an Ir₂Si/N-terminated diamond(111) Schottky junction was studied in ML-r2SCAN meta-GGA, where its interface energy equals 4.78 J/m².
Within ML-RPBE, the (112) surface plane of MoNa₃O₅ (P4₂/ncm) is found to have an adsorption energy of C by RPBE of 3.42 eV.
hafnium-arsenic-selenium-sulfur glass (9 at.% Hf, 47 at.% As, 7 at.% Se and 37 at.% S) was studied in ML-r2SCAN+rVV10 (remark: a learned potential made the glass), where its formation energy equals -0.25 eV/atom.
Within ML-r2SCAN meta-GGA, YSiBiAs₄O₁₅ (P2₁/m) is found to have a mean electron mass of 0.82 m_e.
Within ML-r2SCAN+rVV10, Hf₂₃.₈Zr₁₄.₆O₃₁.₄N₃₀.₂ glass (remark: a learned potential made the glass) is found to have a formation energy of -2.69 eV/atom.
InCu₂SiTe₄ (Fmm2) was studied in ML-r2SCAN+rVV10, where its plasma frequency equals 2.61 eV.
Within ML-r2SCAN meta-GGA, the (111) surface of Ba4TaP4 (Pm-3n) is found to have a work function of 2.10 eV.
Within ML-HSE06 hybrid DFT, In₅AgSe₄Te₄ (P4̄2m) is found to have an electronic permittivity of 7.67.
Within ML-r2SCAN+rVV10 with HSE06 band edges, Li on the Sn site (Li_Sn) in SnTe (Pnma) (optimal growth conditions for forming the defect) (remark: further charges may be stable) is found to have a formation energy with Fermi level in mid gap of 0.28 eV.
Ga₂NiTe₄ (P3̄m1) was studied in ML-r2SCAN+rVV10, where its bulk modulus equals 32.7 GPa.
Within ML-r2SCAN, quasi-harmonic to first order, YGaO3 (Pnma) is found to have a mean linear thermal expansion at 300 K by r2SCAN of 7.9 10⁻⁶/K.
a Pd(100) contact to KYS₂(101̄1) was studied in ML-r2SCAN+rVV10 with HSE06 band edges (remark: this method failed a lab check), where its electron barrier equals 1.21 eV.
Ca2Y6Zr3ScIr12 (P63/mmc) was studied in ML-r2SCAN meta-GGA, where its plasma frequency equals 3.30 eV.
Sn₃Tl₂Ti₈O₂₃ (P2₁/c) was studied in ML-r2SCAN+U, where its mean electron mass equals 2.9 m_e.
Within ML-r2SCAN+rVV10, without spin-orbit coupling, over all directions, WSCl (F4̄3m) is found to have a mean electron mass of 0.72 m_e.
Within ML-r2SCAN meta-GGA, the (001) surface of ScO(OH) (P21/m) is found to have an ionization energy of 5.04 eV.
Within ML-r2SCAN+rVV10, germanium-selenium-sulfur glass (41 at.% Ge, 55 at.% Se and 4 at.% S) (remark: a learned potential made the glass) is found to have a density of 4.40 g/cm³.
Within ML-r2SCANh, MnYbSi₂O₇ (C2) is found to have a predicted band gap of 1.48 eV.
a Ta₂Si/AlGaSb₂(001) Schottky junction was studied in ML-r2SCAN with HSE06 band edges (remark: this method failed a lab check), where its electron barrier equals 0.51 eV.
Within ML-r2SCAN+U, NiZnLa₂O₆ (C2/m) (remark: without LO-TO splitting) is found to have a top optical phonon of 656 cm-1.
The (001) surface of W3N5 (Pbca) was studied in ML-r2SCAN meta-GGA, where its surface energy equals 1.74 J/m2.
Within ML-r2SCAN meta-GGA, the silicon–gold anti-site defect pair in Au₄SrSi₁₂ (Im3̄) (charge: 0) is found to have an energy to exchange two nearby atoms of 1.00 eV.
The (100) surface of SiP2O3Cl8 (P-1) (from the bulk band edges) was studied in ML-HSE06 hybrid DFT, where its ionization energy equals 8.14 eV.
Ti₃Sr₂O₈ (C2/m) was studied in ML-r2SCAN+U+rVV10, where its shear modulus equals 54 GPa.
PbPt₃O₈ (P2/m) (temperature: 300) was studied in ML-r2SCAN meta-GGA, where its mean lattice thermal conductivity with one isotope of each element at 300 K by the Boltzmann equation in r2SCAN equals 33 W/(m K).
Within ML-r2SCAN+rVV10, AuO₃In (P2₁/c) is found to have a mean electron mass of 1.44 m_e.
A F interstitial defect (Fᵢ) in stannite-type SnHgCu₂S₄ was studied in an ML model of the study of a defect (r2SCAN, against HSE06's band edges) (remark: further charges may be stable), where its defect's formation energy in mid-gap, under the growth that favours it equals 1.42 eV.
Within ML-HSE06 hybrid DFT, Sn(SeO4)2 (P-3) is found to have a predicted band gap of 4.27 eV.
The (112̄4) surface plane of Co₂Sc (P6₃/mmc) was studied in ML-r2SCAN meta-GGA, where its work function equals 3.61 eV.
Within ML-r2SCAN meta-GGA, the (0001) surface of TlLu2PTe2 (P-3m1) is found to have an ionization energy of 3.42 eV.
Within ML-r2SCAN+rVV10, Ta₉O₂₅P (I4̄) is found to have a bulk modulus of 197 GPa.
Co on the Zn site (Co_Zn) in Zn₂Cu₂Ca₃As₄ (P3̄m1) (optimal growth conditions for forming the defect) was studied in ML-r2SCAN with HSE06 band edges (remark: further charges may be stable), where its formation energy with Fermi level in mid gap equals 0.08 eV.